compound, space group, system, functional, remark, result
"amorphous Hf-Sc-O-N (cation ratio Hf:Sc = 61:39, N/(N+O) = 0.2)", -, -, ML-r2SCAN+rVV10, a learned potential made the glass, density 7.7 g/cm³
In0.5625Ga0.4375As/Al0.9375Ga0.0625As0.0625Sb0.9375 on GaP(001), -, -, ML-HSE06 + spin-orbit coupling, this method failed a lab check, hole barrier from the first layer into the second -0.5 eV
Sc2Ti4Ge2PbO16, Imm2, -, ML-r2SCAN meta-GGA, -, static dielectric constant 45
TaSnYBa3O9, P3m1, -, ML-HSE06 hybrid DFT, -, formation energy -2.9 eV/atom
Al2Co3Mn, P4/mmm, "V(Mn)^{0} center, Mn-rich", ML-r2SCAN meta-GGA, -, formation energy 2.6 eV
amorphous Ta0.56Ba0.44Ox, -, -, ML-r2SCAN with HSE06's shift, a learned potential made the glass; this method failed a lab check, predicted Tauc gap 5.2 eV
Fe2Mn5, I4/mmm, -, ML-r2SCAN meta-GGA, -, plasma frequency 2.8 eV
BaLaAgTe2S, R-3m, at 300 K, ML-r2SCAN+rVV10, -, isotopically pure lattice thermal conductivity 1.5 W/(m K)
Pb2SmAl3O8, P1, -, ML-r2SCAN meta-GGA, 4f levels left out, predicted band gap 3.6 eV
BiOs on amorphous SiO2, -, -, ML-r2SCAN meta-GGA, a learned potential made the glass; this method failed a lab check, effective work function 3.9 eV
interface between RhAs and AlN(000-1), -, -, ML-r2SCAN meta-GGA, -, interface energy 2.0 J/m²
V solute in Mo at 750 K, -, -, ML-r2SCAN meta-GGA, -, free energy of segregation to grain boundaries 0.0 eV
AlWO6H3(10-10), P6_3, -, ML-r2SCAN+rVV10, -, ionization energy 8.1 eV
WTaSe4, P-3m1, -, ML-r2SCAN meta-GGA, -, phonon-limited resistivity at 300 K 85 μΩ cm
RaGeO3·5H2O, P-1, -, ML-r2SCAN+rVV10, -, bulk modulus 37 GPa
MnBiCa3O6, P2_1/c, -, ML-r2SCAN+U, -, hole mass 2.9 m_e